Approximate values from a learned model (not first-principles results):

At the ML-r2SCAN+rVV10 level, SiAsS (space group Pnna, no. 52) shows a direction-averaged coefficient of linear thermal expansion (CLTE) at 300 K of 9.7 ppm/K.
At the ML-HSE level, a Li-on-K antisite defect in Zn₃Li₂K₂S₅ (space group I4̄, no. 82) (remark: further charges may be stable) shows a (-/0) CTL above the VBM of 3.49 eV.
At the ML model of the study of a defect (r2SCAN, against HSE06's band edges, with one trapped carrier's self-interaction removed) level, a Zr-on-Pb antisite defect in SnZr₃Pb₄O₁₂ (space group I4mm, no. 107) (remark: further charges may be stable) shows a defect formation energy (DFE) with E_F at the center of the band gap, under defect-favoring growth conditions of 0.66 eV.
According to ML-r2SCAN+rVV10, a (0001) slab of DyKTe₂ (space group R3̄m, no. 166) (from the bulk band edges) (remark: 4f levels left out) has a VBM depth below vacuum of 1.94 eV.
According to ML-r2SCAN+rVV10, La(001)/LaOCl(001) (remark: this method failed a lab check) has a work of separation of 0.67 J m⁻².
According to ML-r2SCANh, Sb₃₂O₄₇Te (space group P1, no. 1) has a formation enthalpy of -1.32 eV atom⁻¹.
According to ML-HSEsol, Al₄Zn₇Ag₄GeTe₁₆ (space group I4̄, no. 82) has an estimated energy gap of 1.03 eV.
According to ML-r2SCAN+rVV10, C₁₄H₁₄Au₂Br₂N₄ (space group P1̄, no. 2) has a conduction-band effective mass of 3.6 m_e.
According to ML-r²SCAN, Al₄Ir₃Ba (space group P4/mmm, no. 123) has an electron-phonon resistivity at 300 K of 23.0 uOhm cm.
According to ML-r2SCAN+U and HSE06, Cr₄YLa₃O₁₂ (space group C2/c, no. 15) has a static dielectric constant κ of 22.3.
According to ML-r²SCAN, BaIrZn2 (space group Cmcm) has a formation enthalpy of -0.35 eV atom⁻¹.
At the ML-HSE level, substitutional P on the Te site in CaBa₂Te₃ (space group P3̄m1, no. 164) (remark: further charges may be stable) shows a (0/+) CTL above the VBM of 0.36 eV.